Surrogate-model predictions

At the estimated r²SCAN+rVV10 level, In(101) on an O-ended PtCoO₂(01−11) (delafossite type) substrate (remark: this method has passed no lab check, and failed one on pairs that react) shows a work of separation W_sep of 2.06 J/m².

According to estimated r²SCAN+rVV10, α-Tl(0001) covered by hexagonal Ti₂AlC(0001) has a work of separation W_sep of 2.41 J/m².

At the estimated r²SCAN+rVV10 level, Cmcm HfSi2(021) on Ia-3 La2O3(110) (remark: this method failed a lab check: work of separation) shows a work of separation W_sep of 1.12 J/m².

At the estimated r²SCAN+rVV10 level, Pm-3m LaPb3(100) on I4/mcm W5Si3(100) shows a work of separation W_sep of 2.13 J/m².

At the estimated r²SCAN+rVV10 level, cubic RbI(110) covered by cubic Cs₂SnCl₆(110) shows a work of separation W_sep of 0.27 J/m².

According to estimated r²SCAN+rVV10, Pnma PdGe(101) on I4/mcm CuAl2(110) has a work of separation W_sep of 2.32 J/m².

At the estimated r²SCAN+rVV10 level, Fm-3m ThO2(110) on Pn-3m SiC2N4(110) shows a work of separation W_sep of 0.65 J/m².

According to estimated r²SCAN+rVV10, tetragonal Nb₄N₅(100) covered by D0a Cu₃Al(100) has a work of separation W_sep of 2.07 J/m².